Estimated by a model fitted to DFT

ML-predicted HSE06 hybrid DFT run on ordered Hf0.5Zr0.5O2 in Pc, F_O-Ti_Zr associate, ordered alloy structure finished: binding energy of the complex (positive means attraction) for neutral pair from neutral constituents = 1.93 eV
ML-predicted HSE06 hybrid DFT run on gallium monophosphide, W_Ga-W_Ga associate finished: binding energy of the complex (positive means attraction) for n-type limit, EF = Ec = 0.32 eV
estimated HSE06 hybrid DFT run on 4H-carborundum in P63mc, Cl_i-F_i associate finished: binding energy of the complex (positive means attraction) for p-type limit, EF = Ev = 0.62 eV
ML-estimated HSE06 hybrid DFT run on wurtzite AlN in P63mc, Mo on Al's site next to a vacancy of N finished: binding energy of the complex (positive means attraction) for Mo_Al^{•••} + V_N^{•} ⇌ (Mo_Al–V_N)^{••••} = -1.03 eV